# Surrogate-model predictions (not first-principles results)

Calculations on the interface of PbSn0.25Zr0.75O3 with Sr0.5Ba0.5HfO3 on PbZr0.75Sn0.25O3(001) with an ML model of a dielectric-dependent hybrid + SOC (remark: this method failed a lab check) yield an electron barrier from the first layer into the second of 1.37 eV.
With ML-r²SCAN+rVV10, we obtain for Pm-3m ScPt3(110) on P41212 TeO2(101) (remark: this method failed a lab check) a work of separation of 1.86 J/m².